- Pt5Al3 (space group Pbam), (010) surface: ML-DFT-r2SCAN electron work function 4.79 eV
- (213̄0)-oriented LaSn₂ surface (space group P6/mmm): ML-DFT-r2SCAN electron work function 3.64 eV
- (110)-oriented Sc₈IrPd₂ surface (space group C2/m): ML-DFT-r2SCAN electron work function 3.12 eV
- Ca3CTe (space group Pm-3m), (110) surface: ML-DFT-r2SCAN electron work function 2.11 eV
- (211)-oriented Cr3Si-type Nb₃Rh surface: ML-r2SCAN+rVV10 electron work function 4.04 eV
- Fe3InAl (space group R-3m), (10-11) surface: ML-DFT-r2SCAN electron work function 4.31 eV
- (312̄)-oriented Ag₅Zn₅Ga₂ surface (space group C2/m): ML-DFT-r2SCAN electron work function 4.46 eV
- ScMoN2 (space group R-3), (21-34) surface: ML-DFT-r2SCAN electron work function 2.87 eV